ML-r²SCAN with HSE06 band edges gives Ni on Zn's site in Zn3SeS2 (Cc) (remark: further charges may be stable) a transition level above valence band (0/-1) of 2.13 eV.
ML-DFT-r2SCAN gives V4CoIr4 (I4/mmm) a shear modulus of 127 GPa.
ML-DFT-r2SCAN gives TaWB (P4/mbm) an energy of formation of -0.56 eV per atom.
ML-DFT-r2SCAN predicts that a dilute Mg impurity in Sn (I4_1/amd) has a heat of solution from its element of 0.01 eV.
ML-DFT-r2SCAN predicts that 92.5SiO2-7.5Y2O3 glass (mol%) (remark: a learned potential made the glass) has a formation energy of -3.02 eV/atom.
ML-r²SCAN+rVV10 gives 1L Bi2Te3 supported on Rh(111) a unrelaxed work of separation of 1.89 J/m².
ML-r²SCAN with HSE06 band edges gives a F self-interstitial (F_i) in LiAsF6 (R-3) (optimal growth conditions for forming the defect) (remark: further charges may be stable) a formation energy with Fermi level in mid gap of 2.44 eV.
ML-DFT-r2SCAN predicts that NaYBe2F8 (C2/m) has a mean electron mass of 0.75 electron masses.
ML-DFT-r2SCAN predicts that amorphous Ta64W20Ba16 oxide (remark: a learned potential made the glass) has a static dielectric constant of 15.6.
ML-r²SCAN+rVV10 gives 60TeO2-40HfO2 glass (mol%) (remark: a learned potential made the glass) a formation energy of -2.12 eV/atom.
ML-r²SCAN+rVV10 gives Ba and Te on each other's sites in BaTeSe3 (P21/m) (charge: 0) an energy to exchange two nearby atoms of 1.92 eV.
ML-HSE06 on a learned potential's paths predicts that P migration by the vacancy mechanism in Na2Mg2Hg2P4WO18 (I4/mmm) (charge: 1, path: the easiest) has a migration barrier of 2.16 eV.
ML-DFT-r2SCAN predicts that the ScAg4/In2AsP(001) interface has an interface energy of 0.10 J/m².
ML-r²SCAN+D3 gives As45Se36Te19 glass (remark: a learned potential made the glass) an estimated gap without tail states of 1.38 eV.
ML-DFT-r2SCAN predicts that a neutral Br monovacancy (VBr) in Ca6N3IBr2 (P-3m1) (Br-rich growth conditions) has a defect formation energy of 4.20 eV.
an ML model of the study of adsorption in HSE06+D4 (starting from r²SCAN's structures) predicts that the (01-12) face of Ta6W (R-3) has an adsorption energy of O by HSE06+D4 of -2.83 eV.
ML-r²SCAN+rVV10 predicts that Fe65Zr21H14 glass (mass density 2.048 g cm⁻³) (remark: a learned potential made the glass) has a Young's modulus of 119 GPa.
ML-r²SCAN+rVV10 predicts that ordered AlAs0.5P0.5 (P-4m2) has a hole mass of 0.53 m_e.
ML-r²SCAN+rVV10 gives amorphous P93H7 at 2.896 g/cm³ (remark: a learned potential made the glass) a Young's modulus of 126 GPa.
ML-r²SCAN+rVV10 with HSE06 band edges predicts that the BiSe2(10-1)/CsAu(100) interface, fit 2 has a valence offset (film less substrate) of -0.13 eV.
ML-r²SCAN with HSE06 band edges gives N on O's site in SrGa2O4 (Pnma) (remark: further charges may be stable) a transition level above valence band (0/-1) of 1.98 eV.
ML-DFT-HSE06 predicts that MgMnBiO6 (P-31c) has an estimated band gap of 0.00 eV.
ML-DFT-r2SCAN predicts that DyAg2Sb4S7 (Pmmn) has an energy of formation of -0.57 eV per atom.
ML-r²SCAN+rVV10 gives a LaSb(100)/Ba4As2O(001) stack (remark: this method failed a lab check) a work of separation of 0.70 J/m².
ML-DFT-r2SCAN gives CsTaN2 (Fd-3m) a mean lattice thermal conductivity with one isotope of each element at 300 K by the Boltzmann equation in r2SCAN of 3.5 W/(m K).
ML-RPBE gives the (1 0 3) face of Y5Co3Sb5Ru3 (I4/mcm) an adsorption energy of N by RPBE of -0.92 eV.
ML-DFT-r2SCAN gives the (11-23) face of Sr3SnSeS3 (R3m) a surface energy of 0.47 J/m².
ML-r²SCAN+rVV10 with HSE06 band edges predicts that a film of Pt(111) on CaPdF6(01-12) (remark: this method failed a lab check) has an electron barrier of 0.75 eV.
ML-r²SCAN+rVV10 gives Rb3ReAgI4Cl4 (C2/m) a mean electron mass of 4.0 electron masses.
ML-DFT-r2SCAN gives Zr2Co3 (Cmce) a plasma frequency of 2.17 eV.
ML-r²SCAN, quasi-harmonic to first order predicts that Mg2Co2ReB8 (Cmmm) has a mean linear thermal expansion at 300 K by r2SCAN of 7.3 10⁻⁶/K.
ML-r²SCAN+rVV10 predicts that the (0 1 0) face of AsPO5 (P2_12_12_1) has an ionization potential of 9.55 eV.